Compound & Functional & Remark & Result \\
\hline
interface of LaAlₓY₁₋ₓO₃ (x = 0.75) with LaₓY₁₋ₓInO₃ (x = 0.5), pseudomorphic on KTaO₃(001) & an ML model of a dielectric-dependent hybrid + spin-orbit coupling & this method failed a lab check & conduction band offset of La₀.₅Y₀.₅InO₃ with respect to LaAl₀.₇₅Y₀.₂₅O₃ -1.23 eV \\
interface of KₓAg₁₋ₓNbO₃ (x = 0.5) with La₀.₅Bi₀.₅Sc₀.₅In₀.₅O₃, pseudomorphic on LaAlO₃(001) & an ML model of a dielectric-dependent hybrid + spin-orbit coupling & this method failed a lab check & conduction band offset of La₀.₅Bi₀.₅Sc₀.₅In₀.₅O₃ with respect to K₀.₅Ag₀.₅NbO₃ 1.87 eV \\
YGaO3/CaTiO3 on SrTiO3(001) & an ML model of a dielectric-dependent hybrid + spin-orbit coupling & this method failed a lab check & conduction band offset of CaTiO₃ with respect to YGaO₃ -1.94 eV \\
interface of NaSbO₃ with SrₓCa₁₋ₓTiO₃ (x = 0.5), pseudomorphic on NdScO₃(001) & an ML model of a dielectric-dependent hybrid + spin-orbit coupling & this method failed a lab check & conduction band offset of Sr₀.₅Ca₀.₅TiO₃ with respect to NaSbO₃ 1.49 eV \\
NaSbO3/CaHf0.5Sn0.5O3 on K0.5Ag0.5NbO3(001) & an ML model of a dielectric-dependent hybrid + spin-orbit coupling & this method failed a lab check & conduction band offset of CaHf₀.₅Sn₀.₅O₃ with respect to NaSbO₃ 3.82 eV \\
interface of KTaO₃ with NaSbO₃, pseudomorphic on GdScO₃(001) & an ML model of a dielectric-dependent hybrid + spin-orbit coupling & this method failed a lab check & conduction band offset of NaSbO₃ with respect to KTaO₃ -1.22 eV \\
interface of β-(InₓGa₁₋ₓ)₂O₃ (x = 0.125) with β-(AlₓGa₁₋ₓ)₂O₃ (x = 0.625), pseudomorphic on β-Ga₂O₃(2̄01) & an ML model of a dielectric-dependent hybrid + spin-orbit coupling & this method failed a lab check & conduction band offset of β-Al₁.₂₅Ga₀.₇₅O₃ with respect to β-In₀.₂₅Ga₁.₇₅O₃ 1.06 eV \\
LaScO3/BiAl0.25Sc0.75O3 on Ba0.5Sr0.5Hf0.25Sn0.75O3(001) & an ML model of a dielectric-dependent hybrid + spin-orbit coupling & this method failed a lab check & conduction band offset of BiAl₀.₂₅Sc₀.₇₅O₃ with respect to LaScO₃ -1.95 eV \\